Estimated by a model fitted to DFT

compound  theory  remark  work per unit area to separate the interface into two free surfaces [J m⁻²]
body-centered cubic Na(110) on an orthorhombic Zn2SnO4(010) [spinel (110)] substrate  estimated r2SCAN+rVV10  this method failed a lab check: work of separation  2.31
I4/m Nb5Se4(110) on Fm-3m RbBr(100)  estimated r2SCAN+rVV10  this method failed a lab check: work of separation  0.34
cubic TaC(100) on a hexagonal V2AlC(10-10) substrate  estimated r2SCAN+rVV10  -  1.56
SiO2(100) [P4_12_12] on a B1 LuN(100) substrate  estimated r2SCAN+rVV10  -  2.28